Estimates, from a fitted model

Columns: ML-estimated band gap E_g [electronvolts]; ML-estimated volume per atom [Å³]; ML-estimated shear modulus [gigapascals]; ML-estimated θ_D [kelvins]; ML-estimated room-temperature thermal conductivity [W/(cm K)]
KZn2B3O7, 4.25, 12.37, 27, 397, 0.031
In0.87Ga0.13CuSe2, 1.07, 23.9, 23, 227, 0.036
Zr0.95Fe0.17Pt0.05Se2, 0.50, 23.3, 27, 235, 0.014
Li5Sc0.04In0.96Se4 (P21/m), 2.87, 20.9, 19, 271, 0.024
Sr3B2As4, 1.45, 25.8, 23, 243, 0.027
Eu0.1La0.9NiO2, 1.10, 12.97, 61, 378, 0.032
Ca0.9Er0.1NiO3, 0.89, 10.41, 79, 546, 0.044
K0.05Rb0.95LuS2, 4.00, 26.1, 31, 261, 0.027
Lu0.81Eu0.19NbO4, 4.60, 12.06, 65, 409, 0.028
TeBr2 (tellurium dibromide), 1.91, 33.8, 7.5, 125, 0.010
Ga4SnO7, 4.02, 14.04, 34, 367, 0.038
SrSiP2O8, 7.92, 11.65, 60, 581, 0.033
Sb2Te1.9S0.1Se (R-3m), 0.37, 30.1, 20, 179, 0.008
FeCl3O9, 3.00, 14.56, 13, 266, 0.025
BeS0.6Se0.4, 3.93, 15.49, 61, 552, 0.40
Zn0.4Cd0.6As, 0.74, 22.2, 29, 235, 0.013
Ba3GeBr2, 0.99, 39.3, 13, 168, 0.0080
Cu1.99Ag0.1Zn1.06Ge0.95Se4, 1.35, 21.8, 28, 261, 0.024
Rb2O0.96Cl0.04 (Fm-3m), 2.43, 26.6, 9, 178, 0.013
NaSmSiS4, 3.39, 23.0, 18, 265, 0.012
Ba3H3N (Pm-3m), 1.88, 22.5, 15, 201, 0.013
Co2FeSnSe4, 0.62, 20.1, 25, 224, 0.017
SiInO4, 4.89, 11.70, 68, 522, 0.08
NbAg7Se6, 1.07, 22.7, 14, 158, 0.0030